These calculated values have been blurred a little, so none is exact

Task: estimate the approximate HSE06 result for the La_Hf-Si_Hf pair in hafnon, HfSiO4 (remark: the host may rearrange around La_Hf–Si_Hf(+1)).
Answer: +2/+1 level below the conduction band minimum 7.24 eV

Task: estimate the approximate HSE06 result for nitrogen in place of one oxygen atom paired with a H_i interstitial in α-Al2O3 (space group R-3c).
Answer: transition level below conduction band (0/-2) 1.24 eV